At the ML-r2SCAN+rVV10 with HSE06 band edges level, Pt(001) on ZnWO4(010) (wolframite structure) shows a φ_Bn of 1.19 eV. At the ML-HSE06 + spin-orbit coupling level, the InP/InP0.125As0.875 heterojunction on a (001) GaSb substrate (remark: this method failed a lab check) shows a ΔE_c (InAs0.875P0.125 relative to InP) of -0.40 eV. According to ML-r2SCAN meta-GGA, a (20-1)-oriented Ca2PaP3 surface [C2/m, no. 12] has an ionization potential of 4.05 eV. At the ML-r2SCAN with HSE06 band edges level, Au(O) in Mg5Sb4O15 [P1, no. 1] (in the growth that favours it most) (remark: further charges may be stable) shows a formation energy with the Fermi level at midgap of 3.12 eV. At the ML-r2SCAN with HSE06 band edges level, B on Si's site in KScSiO4 [Pnma] (remark: further charges may be stable) shows a (+1/0) CTL above the VBM of 0.99 eV. According to ML-r2SCAN+rVV10 with HSE06 band edges, trigonal Sm2O2S (01-11) covered by α-Pt2Si (112) (remark: this method failed a lab check; 4f levels left out) has a φ_Bn of 1.75 eV. At the ML-HSE06 + spin-orbit coupling level, the Al0.6875In0.3125As/Mg0.625Zn0.375Se heterojunction on a (001) In0.5625Ga0.4375P substrate (remark: this method failed a lab check) shows a ΔE_v (In0.3125Al0.6875As relative to Zn0.375Mg0.625Se) of 1.24 eV. According to ML-r2SCAN meta-GGA, a (010)-oriented CuSiO3 surface [Cmme, no. 67] has an ionization potential of 7.05 eV. At the ML-r2SCAN+D4 level, neutral V(Te) in InAuTe4 [P2/m, no. 10] (Te-rich) shows a defect formation energy of 0.93 eV. At the ML-r2SCAN meta-GGA level, Zn solute in Ir at 450 K shows a grain boundary segregation free energy of -0.33 eV. According to ML-r2SCAN+rVV10, Sn(100) on Mo2C(110) (ζ-Fe2N structure) (remark: this method failed a lab check) has a reversible work per unit area to separate the interface into two free surfaces of 2.80 J/m2. At the ML-r2SCAN meta-GGA level, Nb3Ni3Ir2Ru3Rh [Pmmm, no. 47] shows an estimated energy band gap of 0.00 eV. At the ML-HSE06 + spin-orbit coupling level, the Ge/Al0.6875Ga0.3125As0.875P0.125 heterojunction on a (110) GaAs substrate (remark: this method failed a lab check) shows a ΔE_c (Al0.6875Ga0.3125As0.875P0.125 relative to Ge) of 0.16 eV. According to ML-r2SCAN meta-GGA, amorphous 73.4SiO2–13Al2O3–13.6TiO2 (mol%) (remark: a learned potential made the glass) has an estimated band gap E_g including band-tail states of 3.21 eV. According to ML-HSE06 hybrid DFT, the (103) surface of Sr9La2Al4As2O23 [F222] (from the bulk band edges) has an ionization potential of 5.74 eV. At the ML-r2SCAN+rVV10 level, Au (111) in contact with Ti-ended Ti2GaC (0001) (211 MAX structure) (remark: this method failed a lab check) shows a reversible work per unit area to separate the interface into two free surfaces of 4.33 J/m2. According to ML-HSE06 + spin-orbit coupling, the AlP0.5As0.5/In0.125Al0.875As0.25P0.75 heterojunction on a (001) GaAs substrate (remark: this method failed a lab check) has a ΔE_v (AlAs0.5P0.5 relative to In0.125Al0.875As0.25P0.75) of 0.03 eV. At the ML-r2SCAN+rVV10 with HSE06 band edges level, cubic AlP (110) covered by fcc Pt (111) (remark: this method failed a lab check) shows a φ_Bn of 0.75 eV. According to ML-r2SCAN meta-GGA, Sr3CaB8O16 [P-1, no. 2] has an estimated energy band gap of 5.81 eV. According to ML-r2SCAN+rVV10, amorphous Ti57Se43 oxide (remark: a learned potential made the glass) has a modulus of elasticity in tension of 65 GPa. According to ML-r2SCAN meta-GGA, Ba2Cr5Si3Au2 [Cc, no. 9] has a bulk modulus K of 63 GPa. At the ML-r2SCAN+rVV10 level, Sr3AcSb2P3N6 [Pna21, no. 33] shows a hole effective mass m_p* of 0.87 mₑ. At the ML-r2SCAN meta-GGA level, MgAl on amorphous Al2O3 (remark: a learned potential made the glass; this method failed a lab check) shows a metal gate effective work function of 3.44 eV. At the ML-r2SCAN meta-GGA level, the ZrC/Si (110) interface, with Y segregated at the interface shows an interface energy per unit area of 0.31 J/m2.